| compound | space group | case | functional | remark | result |
|---|---|---|---|---|---|
| TiSe deposited on InGaP2(001) | - | - | ML-r2SCAN with HSE06 band edges | this method failed a lab check | electron barrier 0.92 eV |
| junction between Ba0.5Pb0.5HfO3 and SrHf0.25Sn0.75O3 grown on LaScO3(001) | - | - | an ML model of a dielectric-dependent hybrid + spin-orbit coupling | this method failed a lab check | electron barrier from the first layer into the second 0.08 eV |
| CuZn2AlTe4 | I-42m | Si on Al's site | ML-r2SCAN+rVV10 with HSE06 band edges | further charges may be stable | transition level above valence band (0/-1) 1.49 eV |
| Ti2O(01-11) (P-3m1) contact to Rb2Te(111) (Fm-3m) | - | - | ML-r2SCAN+rVV10 with HSE06 band edges | this method failed a lab check | electron barrier -0.08 eV |
| tetragonal Ti-Nb-Mo-Rh compound TiNbMoRh (102) surface | No. 99 | - | ML-r²SCAN | - | surface energy 2.55 J/m² |
| a-Ni0.76Zr0.14Nb0.1 | - | - | ML-r²SCAN | a learned potential made the glass | formation energy -0.19 eV/atom |
| La3YSc2O9 | C2/m | - | ML-r²SCAN | - | mean electron effective mass 1.32 electron masses |
| monoclinic Mg-Zn compound MgZn (10-1) surface | No. 11 | - | ML-DFT-LDA | - | surface energy 0.90 J/m² |
| junction between YScO3 and PbHf0.5Ge0.5O3 grown on NaTaO3(001) | - | - | an ML model of a dielectric-dependent hybrid + spin-orbit coupling | this method failed a lab check | electron barrier from the first layer into the second -2.97 eV |
| orthorhombic Y-Mg-In-Ru compound Y5Mg4InRu2 | No. 63 | - | ML-r²SCAN | - | bulk modulus 59 GPa |
| melt-quenched amorphous Hf0.96Ti0.04Ox | - | - | ML-r²SCAN | a learned potential made the glass | static dielectric constant 19.6 |
| B3O3N | P63/m | (12-31) surface | ML-r2SCAN+U | - | surface energy 0.78 J/m² |
| orthorhombic Ho1 Po3 (010) surface | No. 63 | - | ML-r2SCAN+D4 | - | work function 4.74 eV |
| monolayer antimonene on Ni(111) | - | - | ML-r2SCAN+rVV10 | - | unrelaxed work of separation 1.63 J/m² |
| hexagonal SrGaGe (strontium gallium germanide) | No. 187 | (10-12) surface | ML-r²SCAN | - | surface energy 0.70 J/m² |
| orthorhombic BaNb6O16 (barium niobium oxide) | No. 38 | Zr dopant on a Nb site (Zr(Nb)) | an ML model of the study of a defect (r2SCAN, against HSE06's band edges) | further charges may be stable | defect's formation energy in mid-gap, under the growth that favours it 0.19 eV |
| MoTe2(0001) (P63/mmc) with a NaI(100) (Fm-3m) overlayer, coincidence cell 2 | - | - | ML-r2SCAN+rVV10 with HSE06 band edges | - | valence offset (film less substrate) -1.08 eV |
| melt-quenched amorphous Nb0.29Bi0.27Zr0.22Pb0.22O1.79 | - | - | ML-r2SCAN+rVV10 | a learned potential made the glass | density 6.65 g/cm³ |
| monoclinic Rh2Ge13 (rhodium germanide) | No. 12 | - | ML-r²SCAN | - | predicted band gap 0.00 eV |
| InAs/Hg0.25Cd0.75S0.375Se0.4375Te0.1875 on InAs(001) | - | - | ML-HSE06 + spin-orbit coupling | this method failed a lab check | electron barrier from the first layer into the second 0.13 eV |
| monoclinic CaV2O6 (calcium metavanadate) | No. 12 | (20-1) surface | an ML model of the study of adsorption in HSE06 (starting from r2SCAN's structures) | - | adsorption energy of OH by HSE06 2.34 eV |
| Ti12Si4PdPb7O40 | Amm2 | - | ML-r²SCAN | - | electronic permittivity 5.02 |
| tetragonal W-Co compound WCo8 | No. 139 | - | ML-r²SCAN | - | predicted band gap 0.00 eV |
| a-Fe0.76Ta0.24 | - | - | ML-r2SCAN+rVV10 | a learned potential made the glass | formation energy 0.10 eV/atom |